compound	space group	method	reflectivity (650 nm) [%]
cerium rhodium boride (CeRhB)	P4/nmm	ML-r2SCAN	52.9